interface of PbZr0.25Ti0.75O3 with PbTiO3, coherently strained to (001)-oriented SrTiO3
functional: an ML model of a dielectric-dependent hybrid with spin–orbit coupling
remark: this method failed a lab check
ΔE_v (PbZr0.25Ti0.75O3 relative to PbTiO3): -0.06 eV